Properties predicted by machine learning for known or invented materials

- CaRuZn3 (Cmcm), (010) facet: ML-r2SCAN E_surf 1.00 J/m2
- Zr2Se (P63/mmc), (10-10) facet: ML-r2SCAN+rVV10 E_surf 1.76 J/m2
- Rb2WO4 (C2/m), (100) facet: ML-r2SCAN+rVV10 E_surf 0.34 J/m2
- ZnInHfN3 (Pm), (010) facet: ML-r2SCAN E_surf 1.55 J/m2
- Ba9Pb16Zr8O25Se2S14 (I4/mmm), (001) facet: ML-r2SCAN E_surf 0.26 J/m2
- Tc4Fe3In2 (P-1), (010) facet: ML-r2SCAN E_surf 1.68 J/m2
- ordered CaZr0.5Ti0.5O3 (R3m), (01-15) facet: ML-r2SCAN E_surf 1.27 J/m2
- Zr2VCu3Tc4 (Cmc21), (010) facet: ML-r2SCAN E_surf 2.23 J/m2